Estimated by a model fitted to DFT

Compound; Space group; Case; Functional; Result
HfO2; Pca21; Sn on Hf's site next to interstitial O; ML-estimated HSE06; binding energy in the neutral charge state 0.11 eV
α-Al2O3; R-3c; Y_Al substitutional defect directly beside the Li-on-Al substitution; ML-estimated HSE06; energy gain upon Li_Al(-1) + Y_Al(0) → Li_Al–Y_Al(-1) 0.53 eV
zircon-type HfSiO4; -; substitutional Zn on the Si site and one O atom in an interstitial position side by side; estimated HSE06; association energy for Zn_Si(-2) + O_i(0) → Zn_Si–O_i(-2) 0.46 eV
β-Ga2O3; -; nearest-neighbour configuration of substitutional Hf on the Ga site and a single Cu atom replacing Ga; estimated HSE06; neutral complex dissociation energy 3.03 eV
HfZrO4; Pc; Sb_Zr-Y_Hf complex, an ordered alloy; estimated HSE06; pair binding energy at total charge 0 0.26 eV
silicon; -; chromium atom at an interstitial site beside an arsenic atom occupying a silicon site; surrogate HSE06; binding energy, neutral complex from neutral partners 0.16 eV
bixbyite In2O3; -; S_O-Zr_In complex; ML-estimated HSE06; defect-pair binding energy for S_O(+4) + Zr_In(+1) → S_O–Zr_In(+5) -1.31 eV
wurtzite GaN; -; Cr at an interstitial site adjacent to one Be atom in an interstitial position; surrogate HSE06; fixed-charge binding energy (q = +3) -0.62 eV
diamond; -; O on C's site next to interstitial F; ML-predicted HSE06; binding energy (positive if they attract) (O_C(+2) + F_i(-1) → O_C–F_i(+1)) 5.27 eV
bixbyite Y2O3; -; K_i interstitial paired with an O interstitial; ML-predicted HSE06; energy gain upon K_i(+1) + O_i(+1) → K_i–O_i(+2) -0.17 eV
β-Si3N4; -; interstitial Cr next to interstitial H; surrogate HSE06; equilibrium binding energy at the valence band's top -1.43 eV
zinc-blende SiGe; F-43m; Fe on Si's site next to Sn on Ge's site, an ordered alloy; ML-estimated HSE06; E_B (neutral) 0.15 eV
2H-MoS2; -; substitutional O on the S site adjacent to one Sc atom in place of a host Mo atom; surrogate HSE06; fixed-charge binding energy for O_S(0) + Sc_Mo(-2) → O_S–Sc_Mo(-2) 0.5 eV
3C-SiC; -; nearest-neighbour pair of Ba occupying one C site and the Ge_Si substitutional defect; ML-HSE06; energy released by the reaction Ba_C(+1) + Ge_Si(0) → Ba_C–Ge_Si(+1) 0.33 eV
germanium; -; Sb replacing a Ge atom beside C at a Ge site; ML-predicted HSE06; binding energy of the neutral pair 0.06 eV
rutile (TiO2); -; Ga_Ti-Si_Ti complex; surrogate HSE06; complex binding energy for total charge -1 0.08 eV
bulk 2H-WS2; -; Cl_S substitutional defect and Co at an interstitial site on neighbouring sites; ML-HSE06; binding energy (positive if they attract) (Cl_S(0) + Co_i(0) → Cl_S–Co_i(0)) 0.33 eV
zinc-blende ZnSe; -; 1NN complex of Re on the Zn sublattice with Si on the Zn sublattice; ML-estimated HSE06; binding energy of the +3 complex -0.55 eV
tetragonal SrTiO3; -; Cd_Ti-O_Ti complex; ML-estimated HSE06; equilibrium binding energy at the conduction band's bottom -0.01 eV
BN; F-43m; complex of substitutional Ge on the B site and Sb at a site normally held by B at nearest-neighbour separation; surrogate HSE06; binding energy (positive if they attract) (Ge_B(-1) + Sb_B(0) → Ge_B–Sb_B(-1)) 1.57 eV
cubic Sc2O3; Ia-3; nearest-neighbor pair of an extra, interstitial Cl atom and a Li atom occupying a Sc site; estimated HSE06; charge-neutral pair binding energy 3.72 eV
wurtzite ZnO; P63mc; Y on Zn's site next to a vacancy of Zn; ML-estimated HSE06; fixed-charge binding energy for Y_Zn(+1) + v_Zn(0) → Y_Zn–v_Zn(+1) 0.54 eV
alpha-quartz SiO2; P3221; Ag-on-Si substitution immediately neighbouring N on the O sublattice; ML-estimated HSE06; binding energy of the 0 complex 3.29 eV
rhombohedral perovskite LaAlO3; -; Ti at a site normally held by La in the first coordination shell of a vacancy on the Al sublattice; ML-predicted HSE06; binding energy of the -3 complex 0.4 eV
cubic BAs; F-43m; interstitial Li immediately neighbouring Li at an interstitial site; ML-estimated HSE06; binding energy when E_F lies at the conduction band's bottom 0.12 eV
zinc-blende InP; -; Mg_In substitution beside a Li_In substitution; estimated HSE06; binding energy (attraction positive) for Li_In(0) + Mg_In(-1) → Li_In–Mg_In(-1) 0.2 eV